# Surrogate-model predictions for possibly hypothetical materials

orthorhombic Pd2AlSc2 [#71] was studied in ML-r2SCAN meta-GGA, where its predicted energy gap equals 0.00 eV. Within ML-r²SCAN with hybrid band edges, the GaN/Zn0.9Ta0.1O1.15 interface (remark: a learned potential made the glass; this method failed a lab check) is found to have an E_c(Zn0.9Ta0.1O1.15) - E_c(GaN) of -0.27 eV. Ag4Cl5 [P-1] was studied in ML-r²SCAN+rVV10, where its G equals 8.1 GPa. Within an ML model of the study of a defect (r²SCAN, against HSE06's band edges), Ag replacing Cd (Ag_Cd) in tetragonal GaCd2CuTe4 [#121] (remark: further charges may be stable) is found to have a defect formation energy at mid-gap under the most favorable growth conditions of 0.04 eV. Within ML-r²SCAN+rVV10, monolayer phosphorene on Co(0001) is found to have an unrelaxed work of separation W_sep of 3.27 J/m^2. Mg2PI [Pbam] was studied in ML-r²SCAN+rVV10, where its directionally averaged lattice thermal conductivity κ_l at 300 K for a monoisotopic composition (Peierls–Boltzmann equation, r2SCAN) equals 1.68 W m⁻¹ K⁻¹. Within ML-r2SCAN meta-GGA, the Ta3Mn–HfO2 interface (remark: a learned potential made the glass) is found to have an unrelaxed work of separation of 3.29 J/m^2. Within ML-r2SCAN meta-GGA, the (100) surface of YSnMn [Cmcm] is found to have a surface energy per unit area of 1.25 J/m^2. Rb2PtAs2 [Cmcm] was studied in ML-r²SCAN+rVV10 (remark: without LO-TO splitting), where its maximum zone-center phonon frequency (no LO-TO splitting) equals 285 1/cm. Cu5Cr2MnO8 [Cc] was studied in ML-r²SCAN+U, where its predicted energy gap equals 0.44 eV. Within ML-r2SCAN meta-GGA, a neutral vacant Pd site (Va_Pd) in orthorhombic PdMnO4 [#43] (palladium chemical potential at its upper limit) is found to have an energy of formation of 5.83 eV. monoclinic Al3Ga2B3O12 [#14] was studied in ML-r²SCAN, quasi-harmonic to first order, where its r2SCAN-calculated average linear thermal expansivity at T = 300 K equals 4.8 10⁻⁶/K.